NaYWO<sub>4</sub>(SeO<sub>4</sub>) in I-4, tetragonal by ML-r2SCAN => predicted least direct gap 4.25 eV
Cs4CuAgP2 in C2/m by ML-HSE06 => predicted least direct gap 1.59 eV
Al<sub>6</sub>InN<sub>7</sub> in Pc, monoclinic by ML-r2SCAN => predicted least direct gap 3.65 eV
Al<sub>2</sub>TiO<sub>5</sub> in Pnna, orthorhombic by ML-r2SCAN => predicted least direct gap 3.55 eV